crystal & symmetry & method & spin polarisation of current [%] \\
\hline
TiMoGa & Ima2 & ML-DFT (r2SCAN) & 2 \\
Ni₉Ga₂Se₂ & I4̄m2 & ML-DFT (r2SCAN) & 15 \\